None of the values below was calculated or measured; each is a machine-learned estimate of what the named method would yield. Some random noise has been added.

Evaluating the binding energy (positive if they attract) (between neutral defects) for Zn on Si's site next to interstitial Li in diamond cubic Si (Fd-3m) with surrogate HSE06 gives 1.8 eV.
For reference, the surrogate HSE06 E_b (isolated defects minus complex) for neutral pair from neutral constituents for a N-for-Ge substitution neighboring vanadium at an interstitial site in zinc blende Si₀.₅Ge₀.₅ (F-43m, #216, an ordered alloy) is about 2.70 eV.
For a defect pair of interstitial oxygen and a sulfur atom occupying a silicon lattice site in zinc-blende Si0.5Ge0.5 (ordered alloy structure), surrogate HSE06 gives the complex binding energy (neutral defects, positive means attraction) as 1.0 eV.
The table lists the surrogate HSE06 capture energy (drop in energy on adding one neutral interstitial to the neutral cluster) for a single Ti interstitial attached to the Be4V complex in diamond-cubic Ge (Fd-3m) as about 2.33 eV.
Checked the surrogate HSE06 trap binding energy (last interstitial only, all species neutral, positive if trapped) for interstitial Co trapped by the vacancy-dopant cluster Be2V in diamond cubic elemental silicon (Fd-3m, #227) and got about 2.6 eV.
In the case of a W–C defect pair (W$_{\mathrm{i}}$–C$_{\mathrm{i}}$) in diamond cubic silicon (Fd$\bar{3}$m), the pairing energy (energy released on pairing) for neutral pair from neutral constituents from surrogate HSE06 is about 1.4 eV.
In this work, the binding energy of the added interstitial for one Hf atom in an interstitial position attached to the vacancy-centred Sb2V cluster in diamond cubic Si (Fd-3m, cubic) (remark: all defects neutral) at the surrogate HSE06 level is about 2.9 eV.
Here the pair binding energy (energy released on pairing) for neutral pair from neutral constituents for a zirconium–lithium defect pair (Zr_Si–Li_i) in zincblende Si0.5Ge0.5 (modeled as an ordered alloy) is given by surrogate HSE06 as 0.4 eV.
According to surrogate HSE06, the binding energy of the complex for neutral defects (positive means attraction) for the (S_Si + Ru_Si) complex in diamond cubic silicon (No. 227) equals about 1.9 eV.
With the surrogate HSE06 functional, the Eb (neutral pair from neutral constituents, positive if bound) for a complex of a sulfur interstitial and silicon-site scandium in zinc-blende SiGe (atomically ordered alloy) works out to 1.97 eV.
For the complex formed when the Pt_i defect joins the Bi4V complex in diamond-cubic Ge (Fd-3m), surrogate HSE06 gives the capture energy (drop in energy on adding one neutral interstitial to the neutral cluster) as 1.04 eV.
